| Formula | Symmetry | System | Functional | Remark | Result |
|---|---|---|---|---|---|
| Ti5 Zn2 | C2/m, No. 12 | - | ML-r²SCAN | - | heat of formation -0.11 eV per atom |
| GaAs0.5Sb0.5/In0.4375Al0.5625As on InP(001) | - | - | ML-HSE06 + SOC | this method failed a lab check | valence-band edge of GaAs<sub>0.5</sub>Sb<sub>0.5</sub> above that of In<sub>0.4375</sub>Al<sub>0.5625</sub>As 0.69 eV |
| B1 H4 Li1 | Pnna, No. 52 | - | ML-r²SCAN | - | electronic contribution to the dielectric constant 2.58 |
| Ca2 O4 Si1 | R-3, No. 148 | - | ML-HSE06 | - | electronic contribution to the dielectric constant 2.60 |
| TaPd<sub>3</sub>/BP(110) Schottky junction | - | - | ML-r²SCAN with HSE06 band edges | this method failed a lab check | electron injection barrier 1.30 eV |
| BaF<sub>2</sub>(110) (Fm-3m) deposited on KInTe<sub>2</sub>(211) (I4/mcm) | - | - | ML-r²SCAN+rVV10 with HSE06 band edges | - | valence-band edge of BaF<sub>2</sub> above that of KInTe<sub>2</sub> -4.72 eV |
| Cu3 La1 O6 | P-1, No. 2 | temp. 300 K | ML-r²SCAN | - | monoisotopic lattice thermal conductivity 10.4 W/mK |
| 1L-GeSe on a CuZn(110) electrode | - | - | ML-r²SCAN+rVV10 | - | ideal work of separation (unrelaxed) 1.12 J/m2 |